# ML estimates for materials that may not exist (not first-principles results)

cubic HfNTi₃ (space group Pm3̄m, No. 221)
functional: ML-DFT (r2SCAN)
formation energy with spin-orbit coupling: -0.8 eV/atom